Properties predicted by machine learning for materials that may not exist

Formula; Space group; Functional; Index of refraction (n)
Ca3O4; P21/c; ML-r2SCAN, of the electrons alone, at long wavelengths; 1.85
MgNi2F6; P-31m; ML-r2SCAN+U+rVV10 and HSE06; 1.509
Ga6UO12; R-3; ML-r2SCAN; 2.11
CrGeVO6; P42nm; ML-HSE06; 2.56
FrAl5S8; C2/m; ML-r2SCAN and r2SCAN+rVV10; 2.32
RaSnCSe; Pnma; ML-r2SCAN and r2SCAN+rVV10; 2.63
Ba3SrTa2O9; P-3m1; ML-HSE06, of the electrons alone, at long wavelengths; 1.96
Ga2S3; Cc; ML-r2SCAN; 2.35
ScNiSb; F-43m; ML-HSE06; 3.92
KLi4W2NO11; C2; ML-r2SCANh, of the electrons alone, at long wavelengths; 1.68
InTa3(PO4)6; R3; ML-r2SCAN; 1.74
Mg2SnS4; Pnma; ML-r2SCAN; 2.24
Hg3O4; P42/mbc; ML-HSE06; 2.30
monoclinic Cd(OH)2; -; ML-r2SCAN; 1.79
AlPO3; R-3; ML-HSE06; 1.70
NaCl-type BeS; -; ML-HSE06; 2.44
Cr2Ge3O12; Pbcn; ML-HSE06; 1.97
NiSrMn2O6; P63/mmc; ML-HSE06; 2.26
SrHgGeO6; P312; ML-HSE06; 2.04
Bi6Sb4Mo10O35; I41/a; ML-r2SCAN+U and HSE06; 2.55
Ca6BiFe(BO3)6; R-3; ML-HSE06; 1.83
Ba2ScAlSe5; Cmc21; ML-HSE06; 2.36
Ba3Cu2O4F2; I4/mmm; ML-PBEsol+U; 2.37
OsSi2P4; P4/mmm; ML-HSE06; 3.60